Neural-network predictions for materials that may not exist.

With ML-r²SCAN+rVV10 with HSE06 band edges, we obtain for the SnO$_2$(101)–Cu$_3$Au(111) interface an electron barrier of 0.00 eV.

With ML-r²SCAN+rVV10 with HSE06 band edges, we obtain for the Sn-terminated CaSnO$_3$(010)–Co(0001) interface an electron barrier of 1.36 eV.

With ML-r²SCAN+rVV10 with HSE06 band edges, we obtain for the Sr$_2$TiO$_4$(001)–CuAu(101) interface an electron barrier of 1.23 eV.

Calculations on Bi(0001) on Ti-ended CaTiO3(010) (orthorhombic perovskite structure) with ML-r²SCAN+rVV10 with HSE06 band edges yield an electron barrier of 0.79 eV.